Approximate values from a learned model (not first-principles results)

ML-r2SCAN run on Ag2InGaSe4 [I-4] finished: mean lattice thermal conductivity with one isotope of each element at 300 K by the Boltzmann equation in r2SCAN = 0.7 W/(m K)